Machine-learning estimates, not calculations

surrogate HSE06 run on HfZrO4 in Pc, extra, interstitial Fe atom paired with interstitial O, an ordered alloy (remark: shallow levels aren't counted) finished: -2/-4 level relative to the VBM = 5.36 eV
ML-predicted HSE06 run on alpha-BeO, Fe_Be substitutional defect adjacent to F on the O sublattice finished: binding energy (positive if they attract) (F_O(-1) + Fe_Be(0) → F_O–Fe_Be(-1)) = 3.19 eV
ML-predicted HSE06 run on polar orthorhombic HfO2, complex of Ta substituting for Hf and W substituting for Hf finished: fixed-charge binding energy (q = -7) = -0.73 eV
ML-HSE06 run on crystalline InGaZnO4, with Ga and Zn ordered in rows, single Se atom replacing O directly beside one O atom in an interstitial position finished: binding energy for Se_O(0) + O_i(-2) → Se_O–O_i(-2) = 0.37 eV
ML-predicted HSE06 run on zinc-blende GaAs, complex of Se at a site normally held by As and a single Ti atom replacing Ga at nearest-neighbour separation (remark: shallow levels aren't counted) finished: E_C − ε(+1/0) = 0.02 eV
surrogate HSE06 run on 4H-SiC, complex of vanadium at the Si position and Be in an interstitial position (remark: shallow levels aren't counted) finished: (1+/1-) CTL above the VBM = 2.55 eV
ML-HSE06 run on AlN, Re on the Al site paired with a Al vacancy carrying total charge -1, wurtzite finished: migration barrier = 3.47 eV
ML-predicted HSE06 run on tetragonal SrTiO3, Nb_Sr substitutional defect and Zr on the Sr sublattice side by side finished: energy lowering upon pairing, Nb_Sr(+2) + Zr_Sr(+2) → Nb_Sr–Zr_Sr(+4) = -0.04 eV
ML-predicted HSE06 run on β-Ga2O3, one Be atom in an interstitial position adjacent to a single H interstitial finished: binding energy of the +3 complex = -0.6 eV
ML-HSE06 run on quartz-type GeO2, substitutional W on the Ge site and Se substituting for O on neighbouring sites finished: binding energy (positive if they attract) (Se_O(+2) + W_Ge(+2) → Se_O–W_Ge(+4)) = -1.82 eV
estimated HSE06 run on zinc-blende InP, P substituting for In paired with a single Mo atom replacing In at nearest-neighbour distance finished: E_B (neutral) = 0.59 eV
ML-estimated HSE06 run on MgO in Fm-3m, F_O substitutional defect directly beside an empty Mg lattice site finished: defect-pair binding energy for F_O(+1) + v_Mg(0) → F_O–v_Mg(+1) = 0.62 eV
estimated HSE06 run on α-quartz SiO2, nearest-neighbour pair of the As_O substitutional defect and F on the O sublattice (remark: shallow levels aren't counted) finished: ε(+3/+2) referenced to the valence band edge = 0.26 eV
estimated r2SCAN run on TiC in Fm-3m, Br_C–V_C complex, rock-salt finished: migration enthalpy = 4.04 eV
estimated HSE06 run on bulk 2H-WSe2, As on Se's site next to Ca on W's site (remark: shallow levels aren't counted) finished: energy of the -1/-2 transition above the valence band top = 0.95 eV
ML-r2SCAN run on CoSi2 in Fm-3m, Mn migration by the vacancy mechanism, fluorite-type, on Si's site, paired with a vacancy of Si finished: activation energy for migration = 2.01 eV
surrogate HSE06 run on monoclinic ZrO2, empty O lattice site with C at an interstitial site as its nearest neighbour (remark: shallow levels aren't counted) finished: ε(+2/0) above the valence band maximum = 2.79 eV
surrogate HSE06 run on bixbyite In2O3, complex of one Fe atom in place of a host In atom and F occupying one O site at nearest-neighbour separation finished: charge-conserving binding energy for F_O(+1) + Fe_In(-1) → F_O–Fe_In(0) = 0.64 eV
surrogate HSE06 run on cubic BAs, nearest-neighbor pair of a vacant arsenic site and a copper atom occupying a boron site finished: binding energy (positive if they attract) (Cu_B(-1) + v_As(-1) → Cu_B–v_As(-2)) = 2.36 eV
ML-HSE06 run on h-BN, nearest-neighbor pair of a Sc_B substitution and a Fe atom occupying a B site finished: binding energy (positive if they attract) (Fe_B(0) + Sc_B(0) → Fe_B–Sc_B(0)) = 0.4 eV
surrogate r2SCAN run on Sc2O3 in Ia-3, Pt migration by the interstitial mechanism, bixbyite, charge 0 finished: migration energy = 1.48 eV
surrogate r2SCAN run on Ge in Fd-3m, strontium hopping via vacancies, diamond-cubic, on Ge's site, paired with a vacancy of Ge, charge -4 finished: activation energy for migration = 2.1 eV
surrogate HSE06 run on rhombohedral perovskite LaAlO3, nearest-neighbor pair of a Cl_i interstitial and Ga at an Al site (remark: shallow levels aren't counted) finished: transition level above valence band (+1/0) = 2.11 eV
ML-estimated HSE06 run on sphalerite ZnTe, Ca_Zn-C_i pair finished: binding energy of the +1 complex = 0.39 eV
ML-predicted HSE06 run on β-Si3N4, La_Si-Sn_Si pair (remark: shallow levels aren't counted) finished: ε(-1/-2) − E_V = 5.4 eV
ML-estimated HSE06 run on GaP, mobile interstitial Co in charge state +1, zinc-blende finished: migration enthalpy = 0.72 eV
ML-HSE06 run on bulk 2H-WS2, Ni on W's site next to interstitial O (remark: shallow levels aren't counted) finished: position of the 0/-1 level above the VBM = 0.55 eV
surrogate HSE06 run on wurtzite ZnO, lanthanum atom occupying a zinc site next to an iron interstitial finished: binding energy of the pair in charge state +3 = -0.97 eV
ML-r2SCAN run on zinc-blende AlAs, Ca on Al moving with a neighbouring V_Al with charge -4 finished: energy barrier for diffusion (excluding formation) = 2.12 eV
surrogate r2SCAN run on zinc-blende CdTe, +6 state of the interstitial W atom finished: migration energy = 1.77 eV
estimated HSE06 run on rutile TiO2, interstitial Fe atom immediately neighbouring one Ga atom in place of a host Ti atom finished: binding energy with pair and constituents neutral = 3.1 eV
ML-estimated r2SCAN run on Si in Fd-3m, Ni migration by the interstitial mechanism, diamond-cubic, charge +1 finished: rate-limiting migration barrier = 0.16 eV